Machine-learning estimates for real and hypothetical materials (not first-principles results):

According to ML-r2SCAN with HSE06's shift, a-HfO2-MgO-Nb2O5 (molar ratio 74.2:22.7:3.1) (remark: a learned potential made the glass; this method failed a lab check) has an estimated Tauc gap energy E_T of 4.71 eV. According to ML-r2SCAN with HSE06's shift, a-La0.81Al0.11Si0.08O0.62N0.62 (remark: a learned potential made the glass; this method failed a lab check) has an estimated Tauc gap energy E_T of 2.89 eV.